ML-r2SCAN predicts that monoclinic KDyBeF6 (P2_1/m) has a highest polar longitudinal frequency of 917 cm-1.
ML-r2SCAN gives triclinic WMo2GaSi5 (P1) a Poisson ratio of 0.200.